Estimates for ideal, clean interfaces

Formula	Theory	Remark	Work of separation [J/m^2]
hexagonal Hf(10-10)/zircon-type HfSiO4(110) junction	ML-estimated r²SCAN+rVV10	this method failed a lab check: work of separation	1.97
tetragonal TaP(001)/rock-salt NaH(100) junction	ML-estimated r²SCAN+rVV10	this method failed a lab check: work of separation	2.28
C15 NdPt2(110)/tetragonal YSi2(001) junction	ML-estimated r²SCAN+rVV10	-	3.36
Pnma SrHfO3(101) on I4/mmm K2MgH4(001)	ML-estimated r²SCAN+rVV10	-	1.53
Im-3m V(110) on P4/mmm NbIr(101)	ML-estimated r²SCAN+rVV10	-	5.48
hexagonal Nb3S4(10-10)/trigonal ZrTe2(0001) junction	ML-estimated r²SCAN+rVV10	-	0.98
I4/mmm Pr2O2Te(101) on I-42d CaGeN2(110)	ML-estimated r²SCAN+rVV10	-	1.22
hexagonal Ru(0001)/hexagonal LiPd(0001) junction	ML-estimated r²SCAN+rVV10	-	3.81